Estimated by a model fitted to DFT

Crystal & System & Method & Binding energy of the pair in charge state +1 [eV] \\
\hline
4H-SiC & complex of one Be atom in an interstitial position and the F_i defect at nearest-neighbour separation & ML-estimated HSE06 & 1.9 \\